Compound	Theory	Density [g/cm³]
glassy silicon tantalum oxynitride (Ta/(Si+Ta) = 0.2, N/(N+O) = 0.35)	an ML model of a learned potential	3.75
glassy Si$_{0.07}$As$_{0.37}$Te$_{0.24}$Se$_{0.32}$	an ML model of a learned potential	4.46
glassy tellurium scandium oxynitride (Sc/(Te+Sc) = 0.3, N/(N+O) = 0.27)	an ML model of a learned potential	4.61
amorphous Y52Ta48 oxynitride with 36% N	an ML model of a learned potential	6.09
glassy gallium lanthanum magnesium hafnium oxynitride (La/(Ga+La+Mg+Hf) = 0.33, Mg/(Ga+La+Mg+Hf) = 0.27, Hf/(Ga+La+Mg+Hf) = 0.06, N/(N+O) = 0.23)	an ML model of a learned potential	5.11
glassy silicon strontium oxynitride (Sr/(Si+Sr) = 0.14, N/(N+O) = 0.17)	an ML model of a learned potential	2.73
amorphous Y60Si28Sc8Al4 oxide	an ML model of a learned potential	4.32
glassy Sb$_{0.12}$Te$_{0.36}$Se$_{0.52}$	an ML model of a learned potential	5.17
amorphous Sb13Ge15Se55Te17	an ML model of a learned potential	4.69
glassy silicon aluminum oxynitride (Al/(Si+Al) = 0.43, N/(N+O) = 0.2)	an ML model of a learned potential	2.65
glassy Si$_{0.64}$Ti$_{0.32}$Mg$_{0.04}$O$_{1.96}$	an ML model of a learned potential	2.62
glassy Al$_{0.74}$Ti$_{0.15}$Ge$_{0.11}$O$_{1.63}$	an ML model of a learned potential	3.26